Surrogate-model predictions

ML-r2SCAN+rVV10 predicts that NbC (110) (rock salt type) covered by CuAu (101) (remark: this method has passed no lab check, and failed one on pairs that react) has a separation work of 3.3 J/m².

ML-r2SCAN+rVV10 gives the NbAs (001) (I4₁md)/Ta₂B (101) (I4/mcm) interface an ideal work of separation (W_sep) of 4.5 J/m².

ML-r2SCAN+rVV10 predicts that I41/amd Mo2N(001) on R-3m Sb2Te3(0001) (remark: this method failed a lab check: work of separation) has an ideal work of separation (W_sep) of 1.6 J/m².

ML-r2SCAN+rVV10 predicts that the Nb₅Se₄ (100) (I4/m)/LaSn₃ (110) (Pm-3m) interface has an ideal work of separation (W_sep) of 0.9 J/m².

ML-r2SCAN+rVV10 gives the Au (111) (Fm-3m)/TlInSe₂ (100) (I4/mcm) interface (remark: this method failed a lab check: work of separation) an ideal work of separation (W_sep) of 0.8 J/m².

ML-r2SCAN+rVV10 gives the Zr₃GeO₈ (001) (I-42m)/Sr₃SiO (010) (Pnma) interface an ideal work of separation (W_sep) of 1.8 J/m².